Estimates, from a fitted model

Columns: ML-estimated linear thermal expansion coefficient [10⁻⁶ K⁻¹]; ML-estimated highest Raman-active frequency [cm⁻¹]; ML-estimated modulus of compression [gigapascals]
SeCa2O5 13.7, 900, 70
Rh₂Ga (Pnma, orthorhombic) 11.5, 260, 210
NaCrI3Cl 27.0, 300, 15
Mn₁.₆Cr₀.₄As 21.5, 270, 77
Pt₀.₁Ir₀.₉ 6.7, 200, 340
ZrMo₂S₈ 12.9, 530, 26
Ca₃S₂Ge₃O₁₂ 10.4, 1000, 73
Ag₃ZrK₂F₉ 22.7, 540, 45
GaHfCe 10.8, 210, 72
Cu₃Te₈V₂ 15.3, 280, 26
Ge₂Ru 10.5, 310, 170
Rb2NdCo2Se5 20.6, 250, 27
PdCa₂O₃ 10.2, 630, 120
MgCa₂Ge₂O₇ 8.7, 840, 90
SrBOF₃ 16.2, 1200, 64
Al₂Mg₅ 22.3, 310, 45
SbSi₆ 3.9, 500, 79
W₀.₉₆Mo₀.₀₄O₃ 5.0, 1000, 110
Pr₀.₅Sr₀.₅ 18.5, 99, 19
Al1.996Sr0.004SiO5 7.8, 1100, 160
Li₂HfS₀.₀₃O₂.₉₇ 15.1, 710, 110
RbAs(HO2)2 27.1, 2200, 25
Ba₃N₂ 16.0, 440, 37
Ti₃Ge₂ 10.9, 370, 140
TiC₀.₉₁N₀.₀₉ (Fm3̄m, cubic) 8.4, 670, 250
Co₂V₅Si 9.0, 430, 200
CaFeGe₂O₆ 10.4, 850, 110
HoAsWO₇ 6.0, 1000, 90
SnKPO₅ 9.7, 1100, 77
Hf₂Cs₆Se₇ 26.6, 240, 15
Ba6Bi2Se11 15.6, 210, 37
Ti₂.₁Ir₀.₉ 8.8, 320, 190